PrRhSb: ML-estimated electrical resistivity = 47.7 μΩ cm